compound; symmetry; theory; unscreened Drude plasma energy [eV]
HfAg16Sn8Pt7; Amm2; ML-r²SCAN; 4.28